Properties predicted by machine learning for possibly hypothetical materials (not simulated directly):

compound	theory	remark	unrelaxed W_sep [J/m2]
crystalline W3AlN4/a-Al2O3, with 7 interfacial O atoms per nm²	ML-DFT (r2SCAN)	a learned potential made the glass	3.77
crystalline WZr/a-HfO2, with 4.5 interfacial O atoms per nm²	ML-DFT (r2SCAN)	a learned potential made the glass	3.54
Au3Ta on amorphous SiO2	ML-DFT (r2SCAN)	a learned potential made the glass	0.12
Mg3Y on amorphous Al2O3	ML-DFT (r2SCAN)	a learned potential made the glass	2.01
Ti3Ru/a-ZrO2	ML-DFT (r2SCAN)	a learned potential made the glass	4.18
crystalline AlNb/a-Al2O3	ML-DFT (r2SCAN)	a learned potential made the glass	2.19
Mn3Ti on amorphous SiO2	ML-DFT (r2SCAN)	a learned potential made the glass	2.28
CoLa/a-HfO2, with 2 interfacial O atoms per nm²	ML-DFT (r2SCAN)	a learned potential made the glass	2.92
Be3Sc/a-ZrO2	ML-DFT (r2SCAN)	a learned potential made the glass	3.89
Ca3Ir/a-ZrO2, with 2 interfacial O atoms per nm²	ML-DFT (r2SCAN)	a learned potential made the glass	3.33
LuRu on amorphous HfSiO4	ML-DFT (r2SCAN)	a learned potential made the glass	2.42
CuHf/a-HfO2, with 7 interfacial O atoms per nm²	ML-DFT (r2SCAN)	a learned potential made the glass	3.88